Estimates for ideal, clean interfaces

Ru (10-11) deposited on BaSnF6 (11-20) by estimated r2SCAN+rVV10 (remark: this method failed a lab check: work of separation) => W_sep 0.52 J/m²
HfN (100) deposited on NaYS2 (0001) by estimated r2SCAN+rVV10 (remark: this method failed a lab check: work of separation) => W_sep 0.39 J/m²
YPt2 (110) deposited on Ti (0001) by estimated r2SCAN+rVV10 => W_sep 4.42 J/m²
InTaO4 (−111) covered by RuAl (110) by estimated r2SCAN+rVV10 (remark: this method failed a lab check: a work of adhesion's change between two substrates) => W_sep 1.72 J/m²
KO (110) deposited on BaSnO3 (110) by estimated r2SCAN+rVV10 => W_sep 0.94 J/m²
In (001) deposited on ScSi (010) by estimated r2SCAN+rVV10 => W_sep 1.47 J/m²
ZnSiN2 (010) deposited on ScN (100) by estimated r2SCAN+rVV10 => W_sep 1.27 J/m²
Ni2Si (100) deposited on Ti3InN (111) by estimated r2SCAN+rVV10 => W_sep 4 J/m²